Neural-network predictions for known or invented materials (not calculations).

ML-hybrid DFT (HSE06) run on rhombohedral Sr3(PO4)2 (tristrontium phosphate) [R-3m] finished: high-frequency dielectric constant = 2.88
ML-r2SCAN+rVV10 with HSE06 band edges run on Ca2Cd2P2Se [R-3m], Mg on Ca's site, in the growth that favours it most (remark: further charges may be stable) finished: formation energy (E_F = E_g/2) = 0.49 eV
ML-r2SCAN+rVV10 run on cubic Ag5Cu4Zn5Nd6 [F-43m], (100) face finished: work function φ = 3.47 eV
ML-r2SCAN with HSE06 band edges run on orthorhombic TiGe7O16 [Immm], Al(Ge) center (remark: further charges may be stable) finished: (−/0) thermodynamic transition level above the valence band edge = 0.64 eV
ML-r2SCAN+rVV10 run on NiAl(110) on ScN(001) (rock salt structure) (remark: this method failed a lab check) finished: W_sep = 1.41 J/m²
ML-DFT (r2SCAN) run on Ir3Au on amorphous Al2O3 (remark: a learned potential made the glass) finished: unrelaxed W_ad = 0.90 J/m²
ML-hybrid DFT (HSE06) run on hexagonal LaAsO4 (lanthanum orthoarsenate) [P6_3] finished: high-frequency dielectric constant = 3.26
ML-r2SCAN with HSE06 band edges run on Ni3B on InAs(001) (remark: this method failed a lab check) finished: n-type Schottky barrier = -0.31 eV
ML-DFT (r2SCAN) run on tetragonal GaTlK2S4 [I-42m] finished: predicted band gap E_g = 2.10 eV
ML-hybrid DFT (HSE06) run on amorphous Ge16Ga21S63 (remark: a learned potential made the glass) finished: predicted E_g (without band tails) = 2.89 eV
ML-r2SCAN+rVV10 with HSE06 band edges run on Fm-3m Na2S(111) on F-43m TmNiSb(110) (remark: 4f levels left out) finished: valence band step from TmNiSb to Na2S = -3.12 eV
ML-r2SCAN+rVV10 with HSE06 band edges run on orthorhombic KCsS [Pnma], Cu(K) center, optimal growth conditions for forming the defect (remark: further charges may be stable) finished: formation energy (E_F = E_g/2) = 0.95 eV